{"formula": "CdCs₃S₃", "sg": "C2/m", "case": "neutral sulfur vacancy (VS), S-rich regime", "xc": "ML-r2SCAN+rVV10", "E_f [eV]": 1.20}
{"formula": "ScP2", "sg": "Cmcm", "case": "neutral Sc vacancy, Sc-rich", "xc": "ML-r²SCAN", "E_f [eV]": 5.21}
{"formula": "CuGa₃Si₄", "sg": "P2₁/m", "case": "neutral copper vacancy (VCu), Cu-rich regime", "xc": "ML-r²SCAN", "E_f [eV]": 1.01}
{"formula": "HfAl₂O₅", "sg": "Pnnm", "case": "neutral hafnium vacancy (VHf), Hf-rich regime", "xc": "ML-r²SCAN", "E_f [eV]": 16.49}
{"formula": "Sn₂Pd₂Ba", "sg": "C2/m", "case": "neutral tin vacancy (VSn), Sn-rich regime", "xc": "ML-r²SCAN", "E_f [eV]": 1.89}
{"formula": "MgSrZn", "sg": "C2/m", "case": "neutral Mg vacancy, Mg-rich", "xc": "ML-r²SCAN", "E_f [eV]": 0.84}
{"formula": "CoFe₄Sb₂Te₂", "sg": "Cm", "case": "neutral iron vacancy (VFe), Fe-rich regime", "xc": "ML-r2SCAN+rVV10", "E_f [eV]": 0.14}
{"formula": "La₂Ge₃", "sg": "Immm", "case": "neutral germanium vacancy (VGe), Ge-rich regime", "xc": "ML-r²SCAN", "E_f [eV]": 0.93}
{"formula": "Zn₂Au₄Ca", "sg": "I4/mmm", "case": "neutral zinc vacancy (VZn), Zn-rich regime", "xc": "ML-r²SCAN", "E_f [eV]": 0.84}
{"formula": "Na7Y21Cu15Se36", "sg": "R-3m", "case": "neutral Na vacancy, Na-rich", "xc": "ML-r2SCAN+rVV10", "E_f [eV]": 0.72}
{"formula": "Sn₂MnZr", "sg": "Pbam", "case": "neutral manganese vacancy (VMn), Mn-rich regime", "xc": "ML-r²SCAN", "E_f [eV]": 0.68}
{"formula": "Ba₂Sr₃In₁₄Sb₃₆Pt₁₂", "sg": "Cm", "case": "neutral platinum vacancy (VPt), Pt-rich regime", "xc": "ML-r²SCAN", "E_f [eV]": 1.62}
{"formula": "AuPd₅H₂", "sg": "P3̄m1", "case": "neutral gold vacancy (VAu), Au-rich regime", "xc": "ML-r²SCAN", "E_f [eV]": 1.11}
{"formula": "CuAgSb", "sg": "P63/mmc", "case": "neutral Ag vacancy, Ag-rich", "xc": "ML-r2SCAN+rVV10", "E_f [eV]": -0.13}
{"formula": "MAX-phase GaTi₂N", "case": "neutral nitrogen vacancy (VN), N-rich regime", "xc": "ML-r²SCAN", "E_f [eV]": 4.97}
{"formula": "HfSrN₂", "sg": "I4̄c2", "case": "neutral nitrogen vacancy (VN), N-rich regime", "xc": "ML-r²SCAN", "E_f [eV]": 4.10}
{"formula": "Hg₇In₂Cd₁₄Zn₁₂Te₃₆", "sg": "Imm2", "case": "neutral tellurium vacancy (VTe), Te-rich regime", "xc": "ML-r2SCAN+rVV10", "E_f [eV]": 1.75}
{"formula": "LiSiPt2", "sg": "P4/mmm", "case": "neutral Si vacancy, Si-rich", "xc": "ML-r²SCAN", "E_f [eV]": 0.49}
{"formula": "Cu₂As", "sg": "P6₃/mmc", "case": "neutral copper vacancy (VCu), Cu-rich regime", "xc": "ML-r2SCAN+rVV10", "E_f [eV]": -0.08}
{"formula": "Ni₁₂Dy₂As₇", "sg": "P6̄", "case": "neutral nickel vacancy (VNi), Ni-rich regime", "xc": "ML-r²SCAN", "E_f [eV]": 0.12}
{"formula": "In6Ga4Sn5Se5", "sg": "Amm2", "case": "neutral Se vacancy, Se-rich", "xc": "ML-r2SCAN+rVV10", "E_f [eV]": 2.58}
{"formula": "Rh₅Ni", "sg": "Cmmm", "case": "neutral rhodium vacancy (VRh), Rh-rich regime", "xc": "ML-r²SCAN", "E_f [eV]": 1.68}
{"formula": "Co₅CsS₈", "sg": "C2/m", "case": "neutral cesium vacancy (VCs), Cs-rich regime", "xc": "ML-r²SCAN", "E_f [eV]": 2.68}
{"formula": "BiMg₂KI₂", "sg": "P4/mmm", "case": "neutral iodine vacancy (VI), I-rich regime", "xc": "ML-r2SCAN+rVV10", "E_f [eV]": 3.26}